Rough figures, taken from calculations and perturbed at random

| compound | symmetry | system | method | remark | result |
|---|---|---|---|---|---|
| wurtzite GaN | P63mc, no. 186 | S_{N}–Ca_{Ga} | approximate HSE | - | transition level above valence band (+1/0) 0.61 eV |
| c-In2O3 | - | Vac_{In}–Hf_{In} | approximate HSE | Hf_In–v_In(+2) can rearrange into a lower defect; the host may rearrange around Hf_In–v_In(+2); the host may rearrange around Hf_In–v_In(+1) | transition level above valence band (+2/+1) 0.48 eV |